Machine-learning estimates, not calculations

NiB(111) grown on BaS$_3$(100); ML-estimated r²SCAN+rVV10 (remark: this method failed a lab check: work of separation); work of separation (WoS): 1.06 J m⁻²
Al(110) grown on SrSn(010); ML-estimated r²SCAN+rVV10; work of separation (WoS): 0.88 J m⁻²
Cu$_3$Al(100) grown on AlTi$_4$N$_3$(0001); ML-estimated r²SCAN+rVV10; work of separation (WoS): 4.3 J m⁻²
I4/mmm Pt2Si(101) on F-43m GaAs(111)A; ML-estimated r²SCAN+rVV10 (remark: this method failed a lab check: work of separation); work of separation (WoS): 1.85 J m⁻²
P-6m2 MoP(0001) on I-43d Y2C3(100); ML-estimated r²SCAN+rVV10; work of separation (WoS): 3.15 J m⁻²
SrO(001)/Zn(0001) interface; ML-estimated r²SCAN+rVV10 (remark: this method failed a lab check: a work of adhesion's change between two substrates); interfacial cleavage energy: 0.79 J m⁻²
V$_3$B$_2$(100) grown on SrAl$_4$O$_7$(100); ML-estimated r²SCAN+rVV10 (remark: this method failed a lab check: work of separation); work of separation (WoS): 1.81 J m⁻²
Pmc21 ScAlN2(010) [wurtzite (10-10)] on Fd-3m C(111); ML-estimated r²SCAN+rVV10; work of separation (WoS): 3.54 J m⁻²
MoB(001) grown on Te$_2$SO$_7$(010); ML-estimated r²SCAN+rVV10 (remark: this method failed a lab check: work of separation); work of separation (WoS): 0.67 J m⁻²
SrPd$_2$(110) grown on CrSi$_2$(10$\bar{1}$0); ML-estimated r²SCAN+rVV10 (remark: this method failed a lab check: work of separation); work of separation (WoS): 3.16 J m⁻²
Fm-3m HoTe(100) on Fm-3m TbTe(100); ML-estimated r²SCAN+rVV10; work of separation (WoS): 1.14 J m⁻²
bcc W(110) grown on TeO$_3$(01$\bar{1}$2); ML-estimated r²SCAN+rVV10 (remark: this method failed a lab check: work of separation); work of separation (WoS): 6.68 J m⁻²